Surrogate-model predictions

tetragonal AgGaS2(101) covered by rhombohedral HgIn(10-14) | ML-r²SCAN+rVV10 (remark: this method failed a lab check: work of separation) | work of separation: 0.92 J/m²
Hf(0001) on top of VB(111) | ML-r²SCAN+rVV10 (remark: this method has passed no lab check, and failed one on pairs that react) | work of separation: 4.64 J/m²
hexagonal ZnO(10-10) covered by cubic RuAl(100) | ML-r²SCAN+rVV10 (remark: this method failed a lab check: work of separation) | work of separation: 2.31 J/m²
Ta(110) on top of HfGeO4(001) | ML-r²SCAN+rVV10 (remark: this method failed a lab check: a work of adhesion's change between two substrates) | work of separation: 3.26 J/m²